# Surrogate-model predictions for real and hypothetical materials

When InAs0.8125Sb0.1875/In0.375Al0.625As0.4375Sb0.5625 on AlAs0.375Sb0.625(001) is calculated with ML-HSE06+SOC (remark: this method failed a lab check), the conduction band offset E_c(second layer) − E_c(first layer) is 1.1 eV. We ran ML-HSE06+SOC on the AlAs₁₋ₓPₓ (x = 0.875)/InₓAl₁₋ₓP (x = 0.6875) heterojunction, coherently strained to (001)-oriented AlP₀.₈₁₂₅Sb₀.₁₈₇₅ (remark: this method failed a lab check) and found that its conduction band offset E_c(second layer) − E_c(first layer) is 0.5 eV. We ran ML-HSE06+SOC on the In₀.₀₆₂₅Al₀.₆₈₇₅Ga₀.₂₅N/In₀.₀₆₂₅Al₀.₃₁₂₅Ga₀.₆₂₅N heterojunction, coherently strained to (0001)-oriented GaN (remark: this method failed a lab check) and found that its conduction band offset E_c(second layer) − E_c(first layer) is -0.4 eV. When In0.5Ga0.5As/In0.375Al0.25Ga0.375As on GaAs(110) is calculated with ML-HSE06+SOC (remark: this method failed a lab check), the conduction band offset E_c(second layer) − E_c(first layer) is 0.3 eV. When the In₀.₀₆₂₅Al₀.₆₈₇₅Ga₀.₂₅As₀.₇₅Sb₀.₂₅/InₓAl₁₋ₓP (x = 0.6875) heterojunction, coherently strained to (001)-oriented InP is calculated with ML-HSE06+SOC (remark: this method failed a lab check), the conduction band offset E_c(second layer) − E_c(first layer) is -0.2 eV. We ran ML-HSE06+SOC on the GaP/InₓAl₁₋ₓAs (x = 0.25) heterojunction, coherently strained to (001)-oriented InP (remark: this method failed a lab check) and found that its conduction band offset E_c(second layer) − E_c(first layer) is 0.5 eV. When the InP₁₋ₓSbₓ (x = 0.1875)/InₓGa₁₋ₓP (x = 0.625) heterojunction, coherently strained to (110)-oriented Ge is calculated with ML-HSE06+SOC (remark: this method failed a lab check), the conduction band offset E_c(second layer) − E_c(first layer) is 0.4 eV. When the AlₓGa₁₋ₓAs (x = 0.0625)/ZnₓCd₁₋ₓS (x = 0.25) heterojunction, coherently strained to (001)-oriented GaAs is calculated with ML-HSE06+SOC (remark: this method failed a lab check), the conduction band offset E_c(second layer) − E_c(first layer) is -0.5 eV. We ran ML-HSE06+SOC on the ZnSe₁₋ₓTeₓ (x = 0.3125)/Al₀.₃₇₅Ga₀.₆₂₅As₀.₇₅Sb₀.₂₅ heterojunction, coherently strained to (001)-oriented GaAs (remark: this method failed a lab check) and found that its conduction band offset E_c(second layer) − E_c(first layer) is 0.2 eV. We ran ML-HSE06+SOC on the InAs/Hg₀.₄₃₇₅Cd₀.₁₂₅Mg₀.₄₃₇₅Se heterojunction, coherently strained to (001)-oriented InAs₀.₈₁₂₅Sb₀.₁₈₇₅ (remark: this method failed a lab check) and found that its conduction band offset E_c(second layer) − E_c(first layer) is 0.3 eV. When the InₓGa₁₋ₓP (x = 0.8125)/In₀.₆₂₅Ga₀.₃₇₅As₀.₆₂₅Sb₀.₃₇₅ heterojunction, coherently strained to (001)-oriented In₀.₃₇₅Ga₀.₆₂₅As is calculated with ML-HSE06+SOC (remark: this method failed a lab check), the conduction band offset E_c(second layer) − E_c(first layer) is -0.2 eV. When the AlₓGa₁₋ₓAs (x = 0.6875)/Al₀.₄₃₇₅Ga₀.₅₆₂₅As₀.₆₂₅P₀.₃₇₅ heterojunction, coherently strained to (110)-oriented AlSb is calculated with ML-HSE06+SOC (remark: this method failed a lab check), the conduction band offset E_c(second layer) − E_c(first layer) is -0.2 eV. We ran ML-HSE06+SOC on In0.875Ga0.125As/AlAs on Hg0.625Cd0.375S(001) (remark: this method failed a lab check) and found that its conduction band offset E_c(second layer) − E_c(first layer) is 0.8 eV. We ran ML-HSE06+SOC on In0.8125Al0.1875As0.5P0.5/InAs0.25P0.75 on InP(110) (remark: this method failed a lab check) and found that its conduction band offset E_c(second layer) − E_c(first layer) is -0.1 eV. We ran ML-HSE06+SOC on the GaAs₁₋ₓSbₓ (x = 0.75)/GaP heterojunction, coherently strained to (001)-oriented Al₀.₃₁₂₅Ga₀.₆₈₇₅As (remark: this method failed a lab check) and found that its conduction band offset E_c(second layer) − E_c(first layer) is -0.1 eV. When the AlₓGa₁₋ₓN (x = 0.8125)/InₓAl₁₋ₓN (x = 0.1875) heterojunction, coherently strained to (0001)-oriented AlN is calculated with ML-HSE06+SOC (remark: this method failed a lab check), the conduction band offset E_c(second layer) − E_c(first layer) is -0.9 eV. When InP/Al0.9375Ga0.0625As0.6875P0.3125 on GaAs(001) is calculated with ML-HSE06+SOC (remark: this method failed a lab check), the conduction band offset E_c(second layer) − E_c(first layer) is 0.2 eV. When Al0.6875Ga0.3125As/Si0.78125Ge0.21875 on Ge(110) is calculated with ML-HSE06+SOC (remark: this method failed a lab check), the conduction band offset E_c(second layer) − E_c(first layer) is -0.5 eV. When the InₓAl₁₋ₓSb (x = 0.875)/In₀.₁₈₇₅Al₀.₂₅Ga₀.₅₆₂₅Sb heterojunction, coherently strained to (110)-oriented InSb is calculated with ML-HSE06+SOC (remark: this method failed a lab check), the conduction band offset E_c(second layer) − E_c(first layer) is -0.1 eV. We ran ML-HSE06+SOC on the InₓGa₁₋ₓP (x = 0.4375)/InₓAl₁₋ₓP (x = 0.0625) heterojunction, coherently strained to (110)-oriented In₀.₅Al₀.₅As₀.₃₁₂₅P₀.₆₈₇₅ (remark: this method failed a lab check) and found that its conduction band offset E_c(second layer) − E_c(first layer) is -0.1 eV. When the AlₓGa₁₋ₓN (x = 0.0625)/InP heterojunction, coherently strained to (101̄0)-oriented In₀.₀₆₂₅Ga₀.₉₃₇₅N is calculated with ML-HSE06+SOC (remark: this method failed a lab check), the conduction band offset E_c(second layer) − E_c(first layer) is -0.4 eV. When the Si₀.₈₁₂₅Ge₀.₁₂₅Sn₀.₀₆₂₅/Si heterojunction, coherently strained to (001)-oriented Si₀.₅Ge₀.₅ is calculated with ML-HSE06+SOC (remark: this method failed a lab check), the conduction band offset E_c(second layer) − E_c(first layer) is -0.2 eV. We ran ML-HSE06+SOC on the In₀.₂₅Al₀.₁₈₇₅Ga₀.₅₆₂₅N/AlN heterojunction, coherently strained to (101̄0)-oriented Cd₀.₁₂₅Zn₀.₈₇₅O (remark: this method failed a lab check) and found that its conduction band offset E_c(second layer) − E_c(first layer) is 1.5 eV. When the GaSb/InₓGa₁₋ₓSb (x = 0.125) heterojunction, coherently strained to (001)-oriented In₀.₂₅Ga₀.₇₅Sb is calculated with ML-HSE06+SOC (remark: this method failed a lab check), the conduction band offset E_c(second layer) − E_c(first layer) is -0.1 eV.